Calculated results with some random noise added

Crystal, Space group, System, Method, Remark, Result
baddeleyite (ZrO2), -, N_O-Si_Zr complex, approximate HSE06, -, +3/+2 level relative to the VBM 2.13 eV
4H-SiC, -, Ge replacing a Si atom next to a C vacancy, approximate HSE06, -, 0/-1 level relative to the VBM 2.78 eV
silicon, -, Ni atom at an interstitial site beside S on the Si site, approximate HSE06, S_Si–Ni_i(-1) has rearranged away from the named sites; S_Si–Ni_i(-2) has rearranged away from the named sites; at or just beyond a band edge in HSE06, ε(-1/-2) − E_V 1.32 eV
"crystalline InGaZnO4, with Ga and Zn ordered in rows", -, Li on the Zn site, approximate HSE06, -, 0/-1 level relative to the VBM 0.22 eV
polar orthorhombic HfO2, -, F_O-Ti_Hf pair, approximate HSE06, -, ε(+2/+1) above the valence band maximum 0.41 eV
β-Si3N4, -, C on N's site next to C on Si's site, approximate HSE06, -, +2/+1 charge-state transition energy above the VBM -0.19 eV
wurtzite AlN, -, Ga_Al-V_N pair, approximate HSE06, -, 0/-1 level relative to the VBM 4.5 eV
cassiterite (SnO2), -, Zn on Sn's site, approximate HSE06, -, energy of the -1/-2 transition above the valence band top 1.22 eV
α-CaF2, -, yttrium atom occupying a calcium site next to a vacant calcium site, approximate HSE06, -, E(0/-1) − E_VBM 1.63 eV
bulk hexagonal BN, -, B_N-C_N pair, approximate HSE06, B_N–C_N(+3) may not be converged, transition level above valence band (+3/+1) 0.47 eV
cubic Y2O3, Ia-3, nearest-neighbour pair of the V_O defect and a vacant Y site, approximate HSE06, the host may rearrange around v_O–v_Y(+3); the host may rearrange around v_O–v_Y(+2), ε(+3/+2) referenced to the valence band edge 0.52 eV
cubic diamond (C), -, Al in place of one C atom next to a Si atom occupying a C site, approximate HSE06, -, transition level above valence band (+1/0) 2.68 eV